A neutral S vacancy in SrGa4FeS8 (space group Pmn21) (S-rich) was studied in ML-r2SCAN+rVV10, where its E_f equals 2.3 eV.
Within ML-r²SCAN, the neutral silver vacancy (V_{Ag}) in Pt5Pd4Ag (space group P4/mmm) (Ag-rich growth conditions) is found to have an E_f of 0.9 eV.
Within ML-r²SCAN, the neutral oxygen vacancy (V_{O}) in BaCa(CO3)F2 (space group Pbcm) (O-rich growth conditions) is found to have an E_f of 5.0 eV.
Within ML-r²SCAN, a neutral N vacancy in In2N (space group P42/mnm) (N-rich) is found to have an E_f of 0.1 eV.